Rough figures, taken from calculations and perturbed at random

monoclinic HfO2, Mg occupying one Hf site next to a single Li interstitial
functional: approximate HSE06
Fermi-level-dependent binding energy at mid-gap: 1.18 eV

α-Al2O3, nearest-neighbour configuration of Mg at a site normally held by Al and the Si-on-Al substitution
functional: approximate HSE06
binding energy associated with Mg_Al(-1) + Si_Al(+1) → Mg_Al–Si_Al(0): 0.59 eV

4H-SiC, O occupying one C site with substitutional O on the C site as its nearest neighbour
functional: approximate HSE06
remark: O_C–O_C(+4) may not be converged
pair binding energy for a Fermi level at the valence band's top: -1.56 eV

monoclinic ZrO2, 1NN complex of Y occupying one Zr site with Y substituting for Zr
functional: approximate HSE06
energy lowering upon pairing, Y_Zr(0) + Y_Zr(0) → Y_Zr–Y_Zr(0): 1.15 eV